Compound, Space group, System, Functional, Remark, Trap level Et − Ev (0/1+) [eV]
Li4SrP2, R-3m, oxygen incorporated on the phosphorus sublattice (O_P), ML-HSE06, further charges may be stable, 1.6
Mg4Cd6Se5S5, Pna2_1, nitrogen incorporated on the sulfur sublattice (N_S), ML-HSE06, further charges may be stable, 0.2
TlPaO3, Fd-3m, thallium antisite on the protactinium site (Tl_Pa), ML-DD-RSH-CAM, further charges may be stable, 1.0
Cr4CoIr4PbO14, Pmn2_1, interstitial lead (Pb_i), ML-r²SCAN with HSE06 band edges, further charges may be stable, 1.8
rock-salt magnesium oxide, -, aluminum incorporated on the magnesium sublattice (Al_Mg), ML-PBE0, further charges may be stable, 7.2
HgBeSe2, Pna2_1, lanthanum incorporated on the mercury sublattice (La_Hg), ML-r²SCAN with HSE06 band edges, further charges may be stable, 1.9
GaAl3P4, P-43m, phosphorus antisite on the gallium site (P_Ga), ML-HSE06, further charges may be stable, 1.5
Cu2InGaO4, P-3m1, aluminum incorporated on the indium sublattice (Al_In), ML-HSE06, further charges may be stable, 0.0
zinc telluride (ZnTe), P3_221, aluminum incorporated on the zinc sublattice (Al_Zn), ML-HSE06, further charges may be stable, 1.6
germanium dioxide (GeO2), P2_12_12_1, germanium vacancy defect (Vac_Ge), ML-r²SCAN with HSE06 band edges, further charges may be stable, 2.0
MgCuP, Pnma, hydrogen at an interstitial site (H_i), ML-r²SCAN with HSE06 band edges, further charges may be stable, 0.4
strontium selenite (SrSeO3), P2_1/m, nitrogen incorporated on the oxygen sublattice (N_O), ML-r²SCAN with HSE06 band edges, further charges may be stable, 1.6
SrCaZnP2, Cmc2_1, europium incorporated on the strontium sublattice (Eu_Sr), ML-DD-RSH-CAM, further charges may be stable, 0.2
ErMoO4Cl, C2/m, carbon incorporated on the oxygen sublattice (C_O), ML-HSE06, further charges may be stable; 4f levels left out, 2.4
EuCl2·2H2O, C2/c, interstitial O, ML-HSE06, further charges may be stable, 0.6
silicon diarsenide (SiAs2), Pbam, germanium incorporated on the arsenic sublattice (Ge_As), ML-r²SCAN+rVV10 with HSE06 band edges, further charges may be stable, 0.0
BaNbO2(AsO4), P21/c, O vacancy, ML-DD-RSH-CAM, further charges may be stable, 4.4
Al2SbAs, P-4m2, Gd on Al's site, ML-r²SCAN+rVV10 with HSE06 band edges, further charges may be stable; 4f levels left out, 0.0
K2MgO2, Pbcn, barium incorporated on the magnesium sublattice (Ba_Mg), ML-r²SCAN with HSE06 band edges, further charges may be stable, 1.0
CaBiO2F, Cmcm, lanthanum incorporated on the calcium sublattice (La_Ca), ML-r²SCAN with HSE06 band edges, further charges may be stable, 3.5
cuprous oxide (Cu2O), Pn-3m, fluorine incorporated on the oxygen sublattice (F_O), ML-r²SCAN with HSE06 band edges, further charges may be stable, 0.5
Lu3ScGa9AsO22, P-1, Zr on Sc's site, ML-HSE06, further charges may be stable, 4.4
half-Heusler YNiSb, -, hydrogen at an interstitial site (H_i), ML-DD-RSH-CAM, further charges may be stable, 0.2
cubic scandium fluoride, -, cerium incorporated on the scandium sublattice (Ce_Sc), ML-HSE06, further charges may be stable, 4.6